Estimates, from a fitted model

Columns: ML-estimated band gap [electron volts]; ML-estimated thermal conductivity [W/m·K]
ZnIn1.99Al0.01Se4: 1.9 2.6
InHo4S8: 2.2 1.3
Sn1.9Ti0.1SiS4: 2.0 0.9
KPtICl2: 2.0 0.79
Mo0.3W0.7Te2: 0.27 6.8
Na2InScO4 (P-3m1): 4.7 5.4
In0.159Al0.841N: 4.5 15
BaGa2SiSe6: 2.8 0.65